Surrogate-model predictions

Task: estimate the ML-predicted HSE06 hybrid DFT result for interstitial Sc diffusion in orthorhombic disilicon dinitride oxide (#36) (q=+1).
Answer: migration barrier 0.82 eV

Task: estimate the ML-r2SCAN meta-GGA result for interstitial Ga diffusion in garnet YAG (#230) (q=+3).
Answer: migration barrier 0.89 eV

Q: What does estimated r2SCAN meta-GGA give for interstitial B diffusion in zinc-blende ZnTe (#216) (q=0)?
A: The migration barrier is 0.69 eV.

Task: estimate the surrogate r2SCAN meta-GGA result for vacancy-assisted diffusion of substitutional vanadium on Ag sites in fcc silver (#225).
Answer: migration barrier 0.59 eV

Task: estimate the ML-estimated r2SCAN meta-GGA result for interstitial Co diffusion in ordered crystalline IGZO (#10) (q=+1).
Answer: migration barrier 0.53 eV

Q: What does ML-r2SCAN meta-GGA give for vacancy-assisted diffusion of substitutional Na on Sc sites in bixbyite scandium oxide (#206) (q=-5)?
A: The migration barrier is 2.33 eV.

Q: What does ML-estimated HSE06 hybrid DFT give for vacancy-assisted diffusion of substitutional Mo on C sites in diamond-cubic carbon (#227) (q=+2)?
A: The migration barrier is 9.05 eV.

Q: What does ML-estimated r2SCAN meta-GGA give for vacancy-assisted diffusion of substitutional Ga on O sites in wurtzite beryllium oxide (#186) (q=-1)?
A: The migration barrier is 4.33 eV.

Q: What does ML-r2SCAN meta-GGA give for interstitial O diffusion in β-silicon nitride (#176) (q=+2)?
A: The migration barrier is 1.37 eV.

Q: What does ML-estimated r2SCAN meta-GGA give for interstitial vanadium diffusion in monoclinic hafnium oxide (#14) (q=+1)?
A: The migration barrier is 2.73 eV.

Task: estimate the surrogate HSE06 hybrid DFT result for B migration by the interstitial mechanism in GeO2 (P3121) (α-quartz, charge +1).
Answer: migration barrier 1.72 eV

Q: What does ML-predicted r2SCAN meta-GGA give for Ta migration by the interstitial mechanism in HfSiO4 (I41/amd) (zircon-type, charge +3)?
A: The migration barrier is 0.63 eV.

Q: What does estimated r2SCAN meta-GGA give for interstitial Ni diffusion in rutile titanium dioxide (#136) (q=+3)?
A: The migration barrier is 1.11 eV.

Task: estimate the surrogate r2SCAN meta-GGA result for interstitial vanadium diffusion in rhombohedral lithium tantalate (#161) (q=+1).
Answer: migration barrier 1.68 eV

Task: estimate the ML-HSE06 hybrid DFT result for interstitial Sb diffusion in rhombohedral yttrium oxyfluoride (#166) (q=+5).
Answer: migration barrier 2.86 eV

Q: What does estimated r2SCAN meta-GGA give for interstitial Zr diffusion in zinc-blende ZnS (#216) (q=+4)?
A: The migration barrier is 1.9 eV.